ML-r2SCAN+rVV10 with HSE06 band edges predicts that the potassium magnesium fluoride (110)/titanium nitride (001) interface has a ΦBn of 2.0 eV.